Output of a DFT surrogate (not simulated directly).

1. AgPrO3 in C2/c: ML-r²SCAN (remark: 4f levels left out) estimated E_gap 0.90 eV
2. Ge23P18S59 glass: ML-r²SCAN+rVV10 (remark: a learned potential made the glass) density ρ 2.63 g cm⁻³
3. Nb7Ga4MoC4 in Pbam: ML-r²SCAN direction-averaged coefficient of linear thermal expansion (CLTE) at 300 K 6.9 ppm/°C
4. GeC2O6 in R3: ML-HSE06 high-frequency dielectric constant 2.72